Mg30AlTiO32 (P4/mmm) by ML-r²SCAN+U -> formation energy -3.0 eV per atom
V15Ru (Pm-3m) by ML-DFT-r2SCAN -> formation energy -0.1 eV per atom
Li3La3Tb4Zr6Cd2Te26 (Cmc2_1) by ML-DFT-r2SCAN -> formation energy -1.3 eV per atom
Sc5Ni4Au (P4/mmm) by ML-DFT-r2SCAN -> formation energy -0.5 eV per atom